Output of a DFT surrogate for materials that may not exist.

Task: estimate the ML-r²SCAN result for NiPtP (P21/m).
Answer: reflectivity (633 nm) 52.7 %